Predictions of a model fitted to DFT.

compound & space group & case & functional & formation energy [eV] \\
\hline
orthorhombic perovskite CdO$_{3}$Ti & Pnma & neutral vacancy on the O sublattice, O-rich conditions & ML-r²SCAN & 4.4 \\